Properties predicted by machine learning for real and hypothetical materials (not first-principles results):

* lead zirconium oxide (Pb3ZrO5) in Aea2, #41, oxygen-site vacancy: ML-r2SCAN with HSE06 band edges (remark: further charges may be stable) (0/-1) acceptor level above the valence band 2.86 eV
* Al0.59Sr0.25Si0.16O1.455 glass: ML-DFT (r2SCAN) (remark: a learned potential made the glass) estimated electronic band gap taking tail states into account 4.11 eV
* Mg2La/Si(110) interface, with interfacial Pd: ML-DFT (r2SCAN) γ_int -0.52 J/m²
* SrCaF4 in I4/mcm, (100) surface, from the bulk band edges: ML-DFT (r2SCAN) ionization potential (IP) 8.50 eV
* Cu(001) coating on Sn-terminated CaSnO3(010): ML-r2SCAN+rVV10 with HSE06 band edges n-type Schottky barrier height 1.37 eV
* barium titanium oxide (BaTi5O11) in P21/c, #14, tantalum in an interstitial position: an ML model of the study of a defect (r2SCAN, against HSE06's band edges) (remark: further charges may be stable) defect formation energy for a midgap Fermi level, minimized over the allowed atomic chemical potentials -2.72 eV
* MnIn2IrO6 in R3, at 300 K: ML-r2SCAN+U isotopically pure κph 6.8 W m-1 K-1
* glassy Lu–Fe (75 at.% Lu and 25 at.% Fe, 2.445 g/cm3): ML-DFT (r2SCAN) (remark: a learned potential made the glass) zero-frequency dielectric constant 16.0
* crystalline OsC–amorphous HfO2 interface, interfacial oxygen 4.5 nm⁻²: ML-DFT (r2SCAN) (remark: a learned potential made the glass) work of separation W_sep without relaxation 2.79 J/m²
* PtS in P42/mmc, Br on S's site: ML-r2SCAN with HSE06 band edges (remark: further charges may be stable) (+1/0) donor level above the valence band 1.61 eV
* YCr4Sb3S in C2/m, (001) surface: ML-RPBE CO adsorption energy (RPBE) -1.14 eV
* potassium lanthanum zirconium oxide (K3LaZr2O7) in P63/mmc, #194: ML-DFT (r2SCAN) hole eff. mass 2.23 m0
* KLiAgSbS4 in I-4, (110) surface: ML-r2SCAN+rVV10 ionization potential (IP) 4.97 eV
* Pb(111) coating on TaN-terminated ε-TaN-structured TaN(11−21): ML-r2SCAN+rVV10 (remark: this method failed a lab check) work of separation W_sep 1.49 J/m²
* ZrSnSiO6 in P21/c: ML-r2SCAN+rVV10 formation energy -2.90 eV/atom
* zirconium selenide (Zr3Se) in P42/n, #86, Se/Zr site exchange, charge: 0: ML-DFT (r2SCAN) formation energy of a close antisite pair 2.87 eV
* FeHf on amorphous ZrO2: ML-DFT (r2SCAN) (remark: a learned potential made the glass) work of separation W_sep without relaxation 3.90 J/m²
* NiAl2TeO6 in C2/c, Te and Ni on each other's sites, charge: 0: ML-r2SCAN+U formation energy of a close antisite pair 2.80 eV
* Bi5AlTeO12 in C2: ML-hybrid DFT (HSE06) estimated band gap Eg 3.55 eV
* Zr2Co/ZnO(10-10) interface: ML-r2SCAN with HSE06 band edges (remark: this method failed a lab check) n-type Schottky barrier height -0.27 eV
* Sc solute in Al at 550 K: ML-DFT (r2SCAN) free energy change per solute atom on segregation from the bulk to grain boundaries -0.38 eV
* Si0.5Ge0.4375Sn0.0625/Si0.9375Sn0.0625 heterojunction on Si0.4375Ge0.5625(001): ML-HSE06 + spin-orbit coupling (remark: this method failed a lab check) CBM of Si0.9375Sn0.0625 relative to Si0.5Ge0.4375Sn0.0625 -0.35 eV
* Ba6Sr2YNi11Ge12 in Cmmm: ML-DFT (r2SCAN) intraband plasma frequency 2.69 eV
* strontium manganese hafnium oxide (Sr2MnHfO6) in P21/c, #14, absolute temperature 300 K: ML-r2SCAN+U isotopically pure κph 4.2 W m-1 K-1
* Fd-3m LiGa(110) on P3221 SiO2(10-10): ML-r2SCAN+rVV10 (remark: this method failed a lab check) work of separation W_sep 2.35 J/m²
* Sr2Pt3O8 in R-3m, (01-18) surface: ML-DFT (r2SCAN) E_surf 1.22 J/m²
* hafnium manganese boride (Hf2MnB2) in P4/mbm, #127: ML-DFT (r2SCAN) shear modulus G 165 GPa
* BaZr2Zn19NiRh2 in Cmmm, #65: ML-DFT (r2SCAN) electron-phonon resistivity at 300 K 48 μΩ cm
* amorphous SiO2/HfO2 interface modified by an oxide layer of 75 at.% Lu and 25 at.% Ta on a cation basis: ML-DFT (r2SCAN) (remark: a learned potential made the glass; this method failed a lab check; the HfO2 is largely crystalline) threshold voltage shift -0.140 V
* P2/c Lu2WO6(001)/P4/nmm LaCuOS(102): ML-r2SCAN+rVV10 (remark: this method failed a lab check) work of separation W_sep 1.44 J/m²
* Ca2Ga2Sn2O9 in Pbcn, (001) surface, from the bulk band edges: ML-hybrid DFT (HSE06) ionization potential (IP) 7.65 eV
* thallium zinc sulfide (Tl2Zn3S4) in Ibam, #72, (010) facet: ML-DFT (r2SCAN) ionization potential (IP) 5.13 eV